Estimated by a model fitted to DFT

Within ML-predicted HSE06, a defect pair of vanadium at the Si position and As at the Si position in zinc-blende Si$_{0.5}$Ge$_{0.5}$ (an ordered alloy) is found to have an E$_{bind}$ (positive = bound) for (As$_{Si}$–vanadium$_{Si}$)$^{0}$ formed from As$_{Si}^{1+}$ + vanadium$_{Si}^{1-}$ of 0.37 eV.
B on C's site next to Se on Si's site in 4H-SiC (space group P63mc) was studied in estimated HSE06, where its neutral binding energy equals 3.11 eV.
Within ML-HSE06, the C_Zr substitutional defect as a nearest neighbour of substitutional Cu on the Hf site in Hf0.5Zr0.5O2 in hafnia's polar orthorhombic form, with Hf and Zr in alternate (001) planes is found to have a binding energy (positive if they attract) (C_Zr(-2) + Cu_Hf(-3) → C_Zr–Cu_Hf(-5)) of 0.05 eV.
Within ML-estimated HSE06, the N_O-F_i complex in β-Ga2O3 is found to have an energy lowering upon pairing, N_O(-1) + F_i(-1) → N_O–F_i(-2) of -0.31 eV.
A single Zr atom replacing Al directly beside a single Ba atom replacing Al in corundum (Al2O3) was studied in ML-estimated HSE06, where its binding energy, neutral complex from neutral partners equals 5.51 eV.
Within ML-HSE06, substitutional manganese on the silicon sublattice next to a Li_i interstitial in diamond cubic Si (space group Fd-3m) is found to have a binding energy (attraction positive) for Mn_Si(+1) + Li_i(+1) → Mn_Si–Li_i(+2) of -0.05 eV.
A nearest-neighbor pair of substitutional zinc on the zirconium sublattice and a gallium atom occupying a zirconium site in monoclinic ZrO2 (space group P21/c) was studied in estimated HSE06, where its reaction energy gain for Ga_Zr(0) + Zn_Zr(+1) → Ga_Zr–Zn_Zr(+1) equals 1.1 eV.
The first-neighbour pair formed by Si occupying one Hf site and F at a site normally held by O in hafnon, HfSiO4 was studied in ML-predicted HSE06, where its fixed-charge binding energy (q = -1) equals 1.8 eV.
A complex of Li on the In sublattice and the Ga-on-In substitution at nearest-neighbour separation in In0.5Ga0.5As, with In and Ga in alternate (001) planes (the real alloy is mostly random) was studied in estimated HSE06, where its energy lowering upon pairing, Ga_In(0) + Li_In(-2) → Ga_In–Li_In(-2) equals -0.06 eV.
The Li_i-Li_i complex in α-quartz SiO2 was studied in surrogate HSE06, where its fixed-charge binding energy (q = 0) equals 2.42 eV.
Mg on W's site next to O on Se's site in 2H-WSe2 was studied in ML-predicted HSE06, where its binding energy of the complex formed via Mg_W(-2) + O_Se(0) → Mg_W–O_Se(-2) equals 0.71 eV.
An interstitial F atom next to N occupying one As site in zinc-blende GaAs was studied in surrogate HSE06, where its neutral complex dissociation energy equals 0.49 eV.
Within ML-estimated HSE06, Ga substituting for O in the first coordination shell of H at an interstitial site in zircon (ZrSiO4) is found to have a binding energy when E_F lies at the valence band's top of -1.13 eV.
Within estimated HSE06, Nb substituting for Hf next to substitutional Si on the O sublattice in HfO2 (space group Pca21) is found to have a binding energy associated with Nb_Hf(+1) + Si_O(-2) → Nb_Hf–Si_O(-1) of 1.8 eV.
A complex of a C_i interstitial and interstitial hydrogen in quartz-type GeO2 was studied in ML-HSE06, where its charge-conserving binding energy for C_i(0) + H_i(-1) → C_i–H_i(-1) equals 2.87 eV.
A complex of Ti occupying one In site and the P vacancy at nearest-neighbour separation in zinc-blende InP (space group F-43m) was studied in surrogate HSE06, where its charge-conserving binding energy for Ti_In(0) + v_P(-1) → Ti_In–v_P(-1) equals 0.46 eV.